Estimates, from a fitted model

For each compound: ML-estimated C11 [GPa]; ML-estimated formation energy [eV/atom]; ML-estimated bulk modulus [GPa]; ML-estimated thermal conductivity λ [W/m·K]; ML-estimated modulus of rigidity [gigapascals]
cubic Zr0.8Si0.2N0.91 (Fm-3m), 460 -1.66 220 19.5 138
Se0.6Fe2O2.4, 180 -1.34 123 3.36 42.7
Ba1 Pt6, 230 -0.36 170 25.7 72
F3 Fe1 Li1, 120 -2.75 75 2.53 31.9
Cr4Hg3S9, 110 -0.68 87 1.90 29.6
GeO (germanous oxide), 90 -1.41 39.6 6.4 32.5
cubic Ti1.35Ni0.65 (Pm-3m), 200 -0.25 143 3.67 48.4
Cu3Al2Ge3O12, 260 -2.02 150 4.99 76